Predictions of a model fitted to DFT for materials that may not exist

When Al3Sc(111) on PbO(001) (litharge structure) is calculated with ML-r2SCAN+rVV10 (remark: this method failed a lab check), the ideal work of separation (W_sep) is 0.48 J/m2.

We ran ML-r2SCAN+rVV10 on the Na (110)/ζ-Fe2N-type V2C (110) interface (remark: this method failed a lab check) and found that its ideal work of separation (W_sep) is 1.34 J/m2.

When the W (110)/Ga2O3 (11−20) (corundum type) interface is calculated with ML-r2SCAN+rVV10 (remark: this method failed a lab check), the ideal work of separation (W_sep) is 2.73 J/m2.

When CoAl(110) on NiSi2(110) (fluorite structure) is calculated with ML-r2SCAN+rVV10 (remark: this method failed a lab check), the ideal work of separation (W_sep) is 3.39 J/m2.

When the Ni (111)/Ga2O3 (11−20) (corundum type) interface is calculated with ML-r2SCAN+rVV10 (remark: this method failed a lab check), the ideal work of separation (W_sep) is 1.74 J/m2.

We ran ML-r2SCAN+rVV10 on the La (111)/rock salt-type ScN (001) interface (remark: this method failed a lab check) and found that its ideal work of separation (W_sep) is 1.46 J/m2.

When the Ag (111)/Si-terminated W5Si3-type W5Si3 (110) interface is calculated with ML-r2SCAN+rVV10 (remark: this method failed a lab check), the ideal work of separation (W_sep) is 2.04 J/m2.

We ran ML-r2SCAN+rVV10 on the Au (001)/Si-terminated X1 oxyorthosilicate-type La2SiO5 (010) interface (remark: this method failed a lab check) and found that its ideal work of separation (W_sep) is 0.72 J/m2.